Surrogate-model predictions

Formula  Symmetry  Case  Method  Remark  Result
α-quartz GeO2  P3121  (B(Ge)–Cd(Ge)) defect complex  estimated DFT-HSE06  shallow levels aren't counted  E_CBM - E(3-/2-) 1.68 eV
ZnO (zinc oxide)  -  (Mg(Zn)–Sb(Zn)) defect complex  ML-predicted DFT-HSE06  shallow levels aren't counted  E_CBM - E(+/2+) 0.85 eV
α-SnO  -  (Ga(Sn)–Hf(Sn)) defect complex  ML-DFT-HSE06  shallow levels aren't counted  E_CBM - E(-/0) 0.39 eV
zinc-blende ZnS  F-43m  (Si(Zn)–Cu(i)) defect complex  ML-estimated DFT-HSE06  shallow levels aren't counted  E_CBM - E(+/3+) 1.83 eV
AlN (aluminum nitride)  -  (Mo(Al)–Fe(i)) defect complex  ML-predicted DFT-HSE06  shallow levels aren't counted  E_CBM - E(0/+) 2.17 eV
alpha-quartz SiO2  P3221  interstitial Be next to interstitial Na  estimated DFT-HSE06  shallow levels aren't counted  E_CBM - E(+/3+) 4.03 eV
baddeleyite (ZrO2)  -  (Sn(Zr)–Cl(i)) defect complex  ML-DFT-HSE06  shallow levels aren't counted  E_CBM - E(3-/-) 0.94 eV
GaN (gallium nitride)  -  (Cd(Ga)–Hf(Ga)) defect complex  ML-predicted DFT-HSE06  shallow levels aren't counted  E_CBM - E(0/+) 3.13 eV
rhombohedral LaAlO3  -  (Re(La)–Si(La)) defect complex  surrogate DFT-HSE06  shallow levels aren't counted  E_CBM - E(2+/3+) 2.77 eV
diamond cubic Si  Fd-3m  Ge on Si's site next to Ni on Si's site  ML-predicted DFT-HSE06  shallow levels aren't counted  E_CBM - E(0/+) 0.89 eV
cubic BN  -  (Ti(B)–H(i)) defect complex  ML-predicted DFT-HSE06  shallow levels aren't counted  E_CBM - E(+/2+) 3.14 eV
zinc-blende GaAs  F-43m  Be on Ga's site next to F on As's site  surrogate DFT-HSE06  shallow levels aren't counted  E_CBM - E(-/+) 0.36 eV
c-In2O3  -  (Li(In)–Mo(In)) defect complex  ML-DFT-HSE06  shallow levels aren't counted  E_CBM - E(+/2+) 2.31 eV
monoclinic InGaZnO4 (indium gallium zinc oxide)  P2/m  (Mg(In)–N(O)) defect complex, ordered alloy  ML-estimated DFT-HSE06  shallow levels aren't counted  E_CBM - E(-/3+) 1.42 eV
3C-SiC  F-43m  (Cu(i)–F(i)) defect complex  ML-predicted DFT-HSE06  shallow levels aren't counted  E_CBM - E(0/2+) 1.86 eV
AlAs (aluminum arsenide)  -  (Ga(Al)–P(Al)) defect complex  ML-estimated DFT-HSE06  shallow levels aren't counted  E_CBM - E(0/+) 0.87 eV
zircon-type ZrSiO4  -  (Ti(Zr)–H(i)) defect complex  estimated DFT-HSE06  shallow levels aren't counted  E_CBM - E(3-/2-) 0.02 eV
monoclinic HfO2  P21/c  Ba on Hf's site next to I on O's site  ML-DFT-HSE06  shallow levels aren't counted  E_CBM - E(3+/5+) 5.18 eV
monoclinic Ga2O3  -  (Zn(Ga)–C(i)) defect complex  ML-predicted DFT-HSE06  shallow levels aren't counted  E_CBM - E(-/0) 0.35 eV
monoclinic ordered Hf0.5Zr0.5O2  Pc  (Ta(Zr)–Y(Zr)) defect complex, ordered alloy  ML-predicted DFT-HSE06  shallow levels aren't counted  E_CBM - E(2-/-) 0.29 eV
β-Si3N4  -  (Ba(Si)–Ga(Si)) defect complex  ML-estimated DFT-HSE06  shallow levels aren't counted  E_CBM - E(0/+) 5.11 eV
Ge  -  (C(Ge)–Cr(i)) defect complex  ML-predicted DFT-HSE06  shallow levels aren't counted  E_CBM - E(0/+) 0.26 eV
zircon-type HfSiO4  -  (As(O)–In(Si)) defect complex  ML-predicted DFT-HSE06  shallow levels aren't counted  E_CBM - E(0/+) 4.7 eV
theta-Al2O3  C2/m  (C(O)–I(O)) defect complex  ML-predicted DFT-HSE06  shallow levels aren't counted  E_CBM - E(0/+) 3.04 eV